All results below come from a machine-learned surrogate that estimates what the named method would give; none is a calculation or measurement. Some random noise has been added.

The entry for Se substituting for Ge located at the Ge(001)/ZrSi (FeB type) boundary (remark: an idealized interface) records the ML-predicted r2SCAN interface segregation energy (lowest-energy interface site minus semiconductor bulk site) as -2.82 eV.
If ML-predicted r2SCAN is used for In substituting for Si located at the Si(001)/Ti3Au boundary (remark: an idealized interface), the resulting energy of segregation (dopant at the optimal interface site minus dopant in the semiconductor) is -1.6 eV.
ML-predicted r2SCAN predicts the segregation energy (dopant energy at the best interface site minus that inside the semiconductor) for a single Sn atom replacing Ge at the junction of Au and Ge(001) (remark: an idealized interface) to be -0.71 eV.
At the ML-predicted r2SCAN level, the bulk-to-interface segregation energy for the Hf_i defect at the boundary between Ge(111) and a film of V3Pt (remark: an idealized interface) is -2.69 eV.
Result for the HfRu (relaxed from COD 1538250)/Si(001) heterointerface hosting an extra Mn atom between lattice sites (remark: an idealized interface), ML-predicted r2SCAN level, minimum segregation energy (interface minus semiconductor interior, at the most favourable site): -2.2 eV.
Within the ML-predicted r2SCAN approximation, the interface segregation energy (lowest-energy interface site minus semiconductor bulk site) for the Te-on-Si substitution at the interface of Si(110) with an overlayer of Mo3Ge (remark: an idealized interface) takes the value about -2.1 eV.
